formula	symmetry	functional	remark	result
melt-quenched amorphous Se-Ge-P-S (22 at.% Ge, 9 at.% P and 9 at.% S, balance Se)	-	ML-r2SCAN with HSE06's shift	a learned potential made the glass; this method failed a lab check	estimated Tauc gap 1.76 eV
CaIr2In2	I4/mmm, No. 139	ML-DFT (r2SCAN)	-	formation energy -0.36 eV/atom
amorphous Sn52Zn25W23 oxide	-	ML-DFT (r2SCAN)	a learned potential made the glass	static dielectric constant 14.4
Tl2TbLuS4	P2/m	ML-r2SCAN+rVV10	4f levels left out	estimated band gap 1.59 eV
Hf3CoCu2Al3	P-62m, No. 189	ML-DFT (r2SCAN)	-	plasma frequency 2.91 eV
Li7V2O6	Cc	ML-r2SCAN+U	-	bulk modulus 102 GPa
rutile-type MgF2(110)–Ce(001) interface	-	ML-r2SCAN+rVV10	this method failed a lab check	work of separation 0.84 J/m²
YAlGa2Tc2W6	P63mc	ML-hybrid DFT (HSE06)	-	estimated band gap 0.00 eV
Ti2RuCu2	I4/mmm, No. 139	ML-DFT (r2SCAN)	-	plasma frequency 3.60 eV
interface of β-AlGaO3 with β-Al0.5In0.25Ga1.25O3 on β-In0.25Ga1.75O3(−201)	-	an ML model of a dielectric-dependent hybrid+SOC	this method failed a lab check	electron barrier from the first layer into the second -0.49 eV
Zn2Ag3	R-3m, No. 166	ML-r2SCAN+rVV10	-	formation energy 0.01 eV/atom
Mg3SnTe4	R-3m, No. 166	ML-hybrid DFT (HSE06)	-	estimated band gap 0.53 eV
β-Al0.75Ga1.25O3/β-AlIn0.5Ga0.5O3 on β-Al0.25Ga1.75O3(001)	-	an ML model of a dielectric-dependent hybrid+SOC	this method failed a lab check	electron barrier from the first layer into the second -0.53 eV
Sc4Mn3V6Fe5	Cm, No. 8	ML-DFT (r2SCAN)	-	plasma frequency 2.12 eV
Fe2PdAg	R-3m, No. 166	ML-DFT (r2SCAN)	-	formation energy 0.07 eV/atom
melt-quenched amorphous zirconium hafnium silicon aluminum oxide (Hf/(Zr+Hf+Si+Al) = 0.23, Si/(Zr+Hf+Si+Al) = 0.18, Al/(Zr+Hf+Si+Al) = 0.15)	-	ML-r2SCAN+rVV10	a learned potential made the glass	density 5.57 g/cm³